NiCoMnTe3 [P21/m, No. 11], Mn/Co site exchange, charge: 0 by ML-r2SCAN+rVV10 → formation energy of a close antisite pair 0.4 eV
NaSrAs [P4/nmm], Na and Sr on each other's sites, charge: 0 by ML-r2SCAN+rVV10 → formation energy of a close antisite pair 1.2 eV
Ag8Pb3 [R-3m], Ag and Pb on each other's sites, charge: 0 by ML-r²SCAN → formation energy of a close antisite pair 0.2 eV
Y5ScN6 [C2/m, No. 12], Sc/N site exchange, charge: 0 by ML-r²SCAN → formation energy of a close antisite pair 9.4 eV
CoFe2S4 [Fd-3m, No. 227], Co/Fe site exchange, charge: 0 by ML-r²SCAN → formation energy of a close antisite pair 0.1 eV
Sr2MgMoO6 [Fm-3m, No. 225], Mg/Mo site exchange, charge: 0 by ML-r²SCAN → formation energy of a close antisite pair 3.6 eV
TiSi2 [P6222, No. 180], Ti/Si site exchange, charge: 0 by ML-r²SCAN → formation energy of a close antisite pair 3.8 eV
Sr6SnSi2 [Immm, No. 71], Sr/Sn site exchange, charge: 0 by ML-r²SCAN → formation energy of a close antisite pair 3.4 eV
TiB [P-6m2, No. 187], B/Ti site exchange, charge: 0 by ML-r²SCAN → formation energy of a close antisite pair 8.8 eV
Zr3Cu3O [Fd-3m, No. 227], Cu/Zr site exchange, charge: 0 by ML-r²SCAN → formation energy of a close antisite pair 1.8 eV
Sm11Ni4Ga9 [Cmmm], Ga and Ni on each other's sites, charge: 0 by ML-r²SCAN → formation energy of a close antisite pair 1.0 eV
LaCuC [R-3m, No. 166], La/Cu site exchange, charge: 0 by ML-r²SCAN → formation energy of a close antisite pair 4.3 eV
NaCaRhH6 [F-43m, No. 216], Rh/Na site exchange, charge: 0 by ML-r2SCAN+rVV10 → formation energy of a close antisite pair 4.4 eV
Pa3P4 [I-43d], P and Pa on each other's sites, charge: 0 by ML-r²SCAN → formation energy of a close antisite pair 5.8 eV
SeGeAl [Pnma], Al and Se on each other's sites, charge: 0 by ML-r²SCAN → formation energy of a close antisite pair 4.0 eV
RbZnInAs2 [C2/m, No. 12], Rb/As site exchange, charge: 0 by ML-r²SCAN → formation energy of a close antisite pair 3.1 eV
ZnB4S7 [C2, No. 5], S/Zn site exchange, charge: 0 by ML-r²SCAN → formation energy of a close antisite pair 5.2 eV
Ge3PbO8 [Immm, No. 71], Pb/Ge site exchange, charge: 0 by ML-r²SCAN → formation energy of a close antisite pair 1.4 eV
Ti5Ge4 [Pnma], Ge and Ti on each other's sites, charge: 0 by ML-r²SCAN → formation energy of a close antisite pair 4.0 eV
Cs2RbLa3Mo6O24 [P-1, No. 2], Cs/Mo site exchange, charge: 0 by ML-r²SCAN → formation energy of a close antisite pair 5.3 eV
MgW2MoN6 [Cmcm, No. 63], W/Mo site exchange, charge: 0 by ML-r²SCAN → formation energy of a close antisite pair -0.1 eV
Rb6HfNb2Ni3O13 [Amm2], Ni and Rb on each other's sites, charge: 0 by ML-r²SCAN → formation energy of a close antisite pair 2.8 eV
HgSc(CO3)2 [P-1, No. 2], Sc/Hg site exchange, charge: 0 by ML-r²SCAN → formation energy of a close antisite pair 1.9 eV
La2Ga6Ge3 [P-62m, No. 189], Ge/Ga site exchange, charge: 0 by ML-r²SCAN → formation energy of a close antisite pair 0.2 eV
Sr3Y2Si3 [R-3m], Si and Sr on each other's sites, charge: 0 by ML-r²SCAN → formation energy of a close antisite pair 3.8 eV
Ba3Ca4O7 [Immm, No. 71], Ba/Ca site exchange, charge: 0 by ML-r²SCAN → formation energy of a close antisite pair 0.1 eV
CoNbO4 [I41md], Co and Nb on each other's sites, charge: 0 by ML-r²SCAN → formation energy of a close antisite pair 0.6 eV
LaCuGe [I41md, No. 109], Cu/Ge site exchange, charge: 0 by ML-r²SCAN → formation energy of a close antisite pair 0.6 eV
Be3PdTe4 [P42/mmc], Pd and Te on each other's sites, charge: 0 by ML-r2SCAN+rVV10 → formation energy of a close antisite pair 3.2 eV
Ti3Si2Sn3O16 [I-42m, No. 121], Ti/Si site exchange, charge: 0 by ML-r²SCAN → formation energy of a close antisite pair 0.6 eV
Na3TaO4 [P2/c, No. 13], Na/Ta site exchange, charge: 0 by ML-r²SCAN → formation energy of a close antisite pair 2.6 eV
ZnAl2Se4 [C2/m, No. 12], Zn/Al site exchange, charge: 0 by ML-r²SCAN → formation energy of a close antisite pair 0.5 eV